{"compound": "ScIn3Mn2", "space_group": "Cmmm, orthorhombic", "method": "ML-r2SCAN", "L*": 79.4}
{"compound": "Ca8Al16Zn12CdPt3", "space_group": "Cmmm", "method": "ML-r2SCAN", "L*": 80.5}
{"compound": "ZrNiSi", "space_group": "Pnma, orthorhombic", "method": "ML-r2SCAN", "L*": 76.3}
{"compound": "Y2MgAg4Al3", "space_group": "P-4m2, tetragonal", "method": "ML-r2SCAN", "L*": 77.6}